Surrogate-model predictions for possibly hypothetical materials

Compound	Space group	System	Functional	Remark	Result
Ba2SrZn2P4	C2/m	-	ML-r2SCAN+rVV10	-	universal anisotropy index A^U 0.264
Mg6Sb2Te3	I4/mmm	-	ML-HSE06 hybrid DFT	-	reflectivity below the band gap 0.222
Hf4AlBi2	I4/mcm, No. 140	-	ML-r2SCAN meta-GGA	-	ε″ (interband, 0.5 eV) 46
Sr2Ba3Mg	Cmmm, No. 65	-	ML-r2SCAN meta-GGA	-	ε″ (interband, 5 eV) 1.72
Sc2Zn3Ga2Mo	P21/m	-	ML-r2SCAN meta-GGA	-	reflectivity at the dip 49.2 %
MgSeO4(10-1) slab	P2_1/m, No. 11	-	ML-r2SCAN meta-GGA	-	isotropic part of the surface stress tensor (positive for tension) 0.74 N/m
Rh2NbGa	Fm-3m, No. 225	-	ML-r2SCAN meta-GGA	-	atomization energy per atom 5.61 eV atom⁻¹
La4PTe2Se	P2/m	-	ML-r2SCAN+rVV10	-	transverse sound velocity 2.42 km s⁻¹
Mg2CaRuO6	Fm-3m	-	ML-r2SCAN meta-GGA	-	spin polarization P at the Fermi energy 100 %
Mg2Ti2V3PO16	R3	-	ML-r2SCAN+U and HSE06	-	magnitude of dh 3.86 pC/N
tetragonal SnO2(110)/monoclinic ZnSiO3(110) interface	-	-	ML-r2SCAN+rVV10	-	shortest interfacial contact distance 1.91 Å
Cu2MnSnS4	I-42m, No. 121	-	ML-r2SCAN and PBEsol+U	-	reflectivity below the band gap 0.269
Li2Th2Ir7Ru	F-43m, No. 216	-	ML-r2SCAN meta-GGA	probably metallic, and in good metals electrons carry most of the heat	theoretical minimum κL 0.747 W/(m K)
Li6Ca12Si12Sn2O43	C2/c, No. 15	calculated at 300 K	ML-r2SCAN meta-GGA	-	lattice contribution to the thermal conductivity with 100 nm grains 1.90 W/(m K)
Ti3VZnAgO10	P21	-	ML-r2SCAN meta-GGA	-	formation energy with SOC -2.61 eV atom⁻¹
SrAu3Si2	Cmcm, No. 63	-	ML-r2SCAN meta-GGA	-	Fermi-level density of states 0.294 per eV per atom